Estimates for ideal, clean interfaces

Heusler Co₂MnGe (110)/rhombohedral CsICl₂ (011̄2) interface / ML-predicted r2SCAN+rVV10 (remark: this method failed a lab check: work of separation) / work of separation 1.18 J/m²